# A fitted model's guesses for known or invented materials

LiGaGeSb3C in #186 by ML-r2SCAN => mean linear thermal expansion at 300 K 10.1 ppm/K
ZnGa2Se4 in #82, Zn-site vanadium, Δμ at the growth limit of lowest defect ΔH_f by ML-r²SCAN with HSE06 band edges (remark: further charges may be stable) => formation energy with Fermi level in mid gap 0.89 eV
Ca2Y3O2N2H in #139 by ML-r²SCAN+rVV10 => bulk modulus 126 GPa
Pt3Sn(111) coating on NiSi2(111) by ML-r²SCAN+rVV10 (remark: this method failed a lab check) => work of separation 2.94 J/m²
Gd7LuNb8O32 in C2 by ML-r2SCAN => mean linear thermal expansion at 300 K 9.7 ppm/K
KB3Se5 in #33 by ML-HSE06 => electronic permittivity 4.73
In(101) coating on AlF3(01−12) by ML-r²SCAN+rVV10 (remark: this method failed a lab check) => work of separation 0.26 J/m²
RbCeBr5 in #2 by ML-r²SCAN+rVV10 => hole mass 4.8 m_e
melt-quenched amorphous Hf-doped SiO2 (9 cation % Hf) by ML-r2SCAN (remark: a learned potential made the glass) => static dielectric constant 4.39
SrNiCu3 in Cmcm, (100) surface by ML-r2SCAN => surface energy 1.12 J/m²
melt-quenched amorphous Se-Ge-Ga (36 at.% Ge and 11 at.% Ga, balance Se) by ML-r²SCAN+D3 (remark: a learned potential made the glass) => estimated gap without tail states 1.63 eV
GaAs1−xPx (x = 0.375)/ZnSe interface (substrate: GaAs(001)) by ML-HSE06+SOC (remark: this method failed a lab check) => electron barrier from the first layer into the second -0.10 eV
CdBi2Se4 in I-4 by ML-r²SCAN+rVV10 => estimated band gap 1.17 eV
BaHfPd2 in Fm-3m, (110) surface by ML-r2SCAN => work function 2.62 eV
Co4Pt3 in I4/mmm, (110) surface by an ML model of the study of adsorption in HSE06+D4 (starting from r²SCAN+rVV10's structures) => adsorption energy of CO by HSE06+D4 -1.78 eV
ScNi3Al2 in P4/mmm by ML-r2SCAN => shear modulus 66 GPa
Rb2SnTe2Se in #199 by ML-r²SCAN+rVV10 => mean electron mass 0.61 electron masses
MnRuAl3(0001) slab in #156 by ML-r2SCAN => work function 4.07 eV
melt-quenched amorphous S-Te-Ge-Sb (23 at.% Te, 13 at.% Ge and 4 at.% Sb, balance S) by ML-r²SCAN+rVV10 (remark: a learned potential made the glass) => density 3.56 g/cm³
MnPdNi2 in #123 by ML-r2SCAN => plasma frequency 6.12 eV
Sr8Rh2P in #12 by ML-r2SCAN => plasma frequency 1.86 eV
SiSc2BiTe4 in P2/m by ML-r2SCAN => estimated band gap 0.00 eV
a-Co-Zn (43 at.% Zn, balance Co) by ML-r2SCAN (remark: a learned potential made the glass; the modulus is about 15% above a fully relaxed glass's) => Young's modulus 114 GPa
Au(111) [Fm-3m]/SnO2(100) [P4_2/mnm] by ML-r²SCAN+rVV10 (remark: this method failed a lab check) => work of separation 0.74 J/m²
LiNiBO3 in #15, (Li_B + B_Li) defect complex, charge: 0 by ML-r2SCAN => energy to exchange two nearby atoms 2.33 eV
Ba3Si2O5S2 in #139 by ML-r²SCAN+rVV10, averaged at 300 K => mean hole mass 1.25 mₑ
ZnPrRbSe$_{3}$ in Cmcm, selenium–praseodymium anti-site defect pair, charge: 0 by ML-r²SCAN+rVV10 => energy to exchange two nearby atoms 4.85 eV
GaSb in #186, (Ga_Sb + Sb_Ga) defect complex, charge: 0 by ML-r²SCAN+rVV10 => energy to exchange two nearby atoms 1.29 eV
SeS in Pnma, (203) surface, from the bulk band edges by ML-r²SCAN+rVV10 => ionization potential 5.40 eV
Rb2WO2F4 in #8, (Rb_O + O_Rb) defect complex, charge: 0 by ML-r2SCAN => energy to exchange two nearby atoms 4.13 eV
HgV2O6 in C2/m, (10-1) surface by ML-r2SCAN => ionization potential 7.60 eV
InxAl1−xAs (x = 0.6875)/Al0.8125Ga0.1875As0.6875Sb0.3125 interface (substrate: In0.25Ga0.75As(001)) by ML-HSE06+SOC (remark: this method failed a lab check) => hole barrier from the first layer into the second -0.02 eV